# Output of a DFT surrogate for materials that may not exist (not simulated directly)

monolayer HfSe2 on NbS2
functional: ML-r2SCAN+rVV10 with HSE06 band edges
remark: this method failed a lab check
barrier height Φ$_{Bn}$: 1.19 eV

monolayer SnSe on graphite
functional: ML-r2SCAN+rVV10 with HSE06 band edges
remark: this method failed a lab check
barrier height Φ$_{Bn}$: 1.34 eV

antimony(0001)–monolayer platinum disulfide interface
functional: ML-r2SCAN+rVV10 with HSE06 band edges
remark: this method failed a lab check
barrier height Φ$_{Bn}$: 0.45 eV

zirconium silicon telluride–monolayer tin monosulfide interface
functional: ML-r2SCAN+rVV10 with HSE06 band edges
remark: this method failed a lab check
barrier height Φ$_{Bn}$: 1.72 eV

tantalum disulfide–monolayer gallium selenide interface
functional: ML-r2SCAN+rVV10 with HSE06 band edges
remark: this method failed a lab check
barrier height Φ$_{Bn}$: 2.45 eV

monolayer MoTe2 on AuIn2(111)
functional: ML-r2SCAN+rVV10 with HSE06 band edges
remark: this method failed a lab check
barrier height Φ$_{Bn}$: 0.53 eV

zirconium silicon sulfide–monolayer MoSSe (Se side down) interface
functional: ML-r2SCAN+rVV10 with HSE06 band edges
remark: this method failed a lab check
barrier height Φ$_{Bn}$: 1.25 eV

molybdenum(110)–monolayer tin monoxide interface
functional: ML-r2SCAN+rVV10 with HSE06 band edges
remark: this method failed a lab check
barrier height Φ$_{Bn}$: 1.77 eV

zirconium ditelluride–monolayer h-BN interface
functional: ML-r2SCAN+rVV10 with HSE06 band edges
remark: this method failed a lab check
barrier height Φ$_{Bn}$: 3.85 eV

lead(100)–monolayer bismuth oxychloride interface
functional: ML-r2SCAN+rVV10 with HSE06 band edges
remark: this method failed a lab check
barrier height Φ$_{Bn}$: -0.30 eV

gold(100)–monolayer bismuth selenide interface
functional: ML-r2SCAN+rVV10 with HSE06 band edges
remark: this method failed a lab check
barrier height Φ$_{Bn}$: -0.71 eV

magnesium(0001)–monolayer WSSe (S side down) interface
functional: ML-r2SCAN+rVV10 with HSE06 band edges
remark: this method failed a lab check
barrier height Φ$_{Bn}$: 0.34 eV

tantalum diselenide–monolayer zirconium triselenide interface
functional: ML-r2SCAN+rVV10 with HSE06 band edges
remark: this method failed a lab check
barrier height Φ$_{Bn}$: 0.90 eV

cobalt(0001)–monolayer antimony telluride interface
functional: ML-r2SCAN+rVV10 with HSE06 band edges
remark: this method failed a lab check
barrier height Φ$_{Bn}$: -0.35 eV

zirconium silicon telluride–monolayer gallium selenide interface
functional: ML-r2SCAN+rVV10 with HSE06 band edges
remark: this method failed a lab check
barrier height Φ$_{Bn}$: 1.56 eV

rhenium(10-10)–monolayer gallium selenide interface
functional: ML-r2SCAN+rVV10 with HSE06 band edges
remark: this method failed a lab check
barrier height Φ$_{Bn}$: 1.12 eV